Q: What does ML-r2SCAN+rVV10 give for Sb(0001) deposited on X2 oxyorthosilicate-type Y2SiO5(−111) (remark: this method failed a lab check)?
A: The W_adh (upper limit 2 × metal surface energy) is 0.40 J m-2.

Q: What does ML-r2SCAN+rVV10 give for Be(0001) deposited on In2O3(0001) (corundum type) (remark: this method failed a lab check)?
A: The W_adh (upper limit 2 × metal surface energy) is 1.4 J m-2.

Q: What does ML-r2SCAN+rVV10 give for Ni(111) deposited on paratellurite-type TeO2(100) (remark: this method failed a lab check)?
A: The W_adh (upper limit 2 × metal surface energy) is 1.0 J m-2.

Q: What does ML-r2SCAN+rVV10 give for Pd(111) deposited on rock salt-type ZrC(110) (remark: this method failed a lab check)?
A: The W_adh (upper limit 2 × metal surface energy) is 3.8 J m-2.

Task: estimate the ML-r2SCAN+rVV10 result for Sc(0001) deposited on litharge-type PbO(001) (remark: this method failed a lab check).
Answer: W_adh (upper limit 2 × metal surface energy) 0.9 J m-2

Task: estimate the ML-r2SCAN+rVV10 result for Cu(111) on MgF2(101) (rutile structure) (remark: this method failed a lab check).
Answer: W_adh (upper limit 2 × metal surface energy) 0.5 J m-2

Task: estimate the ML-r2SCAN+rVV10 result for La(111) deposited on BN(0001) (layered boron nitride type) (remark: this method failed a lab check).
Answer: W_adh (upper limit 2 × metal surface energy) 0.6 J m-2

Task: estimate the ML-r2SCAN+rVV10 result for Cd(0001) deposited on fluorite-type SrF2(111) (remark: this method failed a lab check).
Answer: W_adh (upper limit 2 × metal surface energy) 0.33 J m-2

Task: estimate the ML-r2SCAN+rVV10 result for Os(0001) on YAlO3(001) (orthorhombic perovskite structure) (remark: this method failed a lab check).
Answer: W_adh (upper limit 2 × metal surface energy) 1.7 J m-2

Task: estimate the ML-r2SCAN+rVV10 result for Ag(001) deposited on W5Si3-type Mo5Si3(101) (remark: this method failed a lab check).
Answer: W_adh (upper limit 2 × metal surface energy) 2.5 J m-2

Task: estimate the ML-r2SCAN+rVV10 result for Ti(0001) deposited on fluorite-type CaF2(110) (remark: this method failed a lab check).
Answer: W_adh (upper limit 2 × metal surface energy) 1.0 J m-2

Q: What does ML-r2SCAN+rVV10 give for Bi(0001) deposited on rutile-type RuO2(101) (remark: this method failed a lab check)?
A: The W_adh (upper limit 2 × metal surface energy) is 0.6 J m-2.

Task: estimate the ML-r2SCAN+rVV10 result for Rh(001) deposited on C(0001) (graphite type) (remark: this method failed a lab check).
Answer: W_adh (upper limit 2 × metal surface energy) 0.9 J m-2

Q: What does ML-r2SCAN+rVV10 give for Pt(001) deposited on MnP-type NiGe(111) (remark: this method failed a lab check)?
A: The W_adh (upper limit 2 × metal surface energy) is 3.7 J m-2.

Task: estimate the ML-r2SCAN+rVV10 result for Tl(0001) deposited on In2O3(0001) (corundum type) (remark: this method failed a lab check).
Answer: W_adh (upper limit 2 × metal surface energy) 0.9 J m-2

Q: What does ML-r2SCAN+rVV10 give for Bi(0001) deposited on ZrO2(100) (polar orthorhombic hafnia type) (remark: this method failed a lab check)?
A: The W_adh (upper limit 2 × metal surface energy) is 0.38 J m-2.